Properties predicted by machine learning for materials that may not exist

[ML-r2SCAN, quasi-harmonic to first order] La4C3 (I-43d, cubic): mean linear thermal expansion at 300 K by r2SCAN = 11.4 10⁻⁶/K
[ML-r2SCAN, quasi-harmonic to first order] Sn5Ga2In10ZrMg18 (Cmmm, orthorhombic): mean linear thermal expansion at 300 K by r2SCAN = 20.8 10⁻⁶/K
[ML-r2SCAN+rVV10] Be14Sc2Mg3S20 (P1, triclinic): mean linear thermal expansion at 300 K = 6.4 ppm/K
[ML-DFT (r2SCAN)] Cu2SiTe3 (Cc): mean linear thermal expansion at 300 K = 10.7 ppm/K
[ML-DFT (r2SCAN)] Co2SrO3 (Cmmm, orthorhombic): mean linear thermal expansion at 300 K = 12.7 ppm/K
[ML-r2SCAN, quasi-harmonic to first order] Ta12Hf13As17 (Pna21, orthorhombic): mean linear thermal expansion at 300 K by r2SCAN = 7.9 10⁻⁶/K
[ML-r2SCAN, quasi-harmonic to first order] NbSi (Pm-3m, cubic): mean linear thermal expansion at 300 K by r2SCAN = 11.7 10⁻⁶/K
[ML-r2SCAN+rVV10, quasi-harmonic to first order] NaPHAuS3 (P21): mean linear thermal expansion at 300 K by r2SCAN = 24.2 10⁻⁶/K